Estimates, from a fitted model

# ML-estimated modulus of elasticity [GPa]
Hf0.6Nb1.4SnC 210
Rb4TiNb4C 31
Sr2LiYCu5O9 130
BaSm2Se4 68
K1.99Na0.01O2 36
H2C5Cl3S 12
Cu2Ga0.02Ge0.98Se3 58
Si2V2O3Fe 240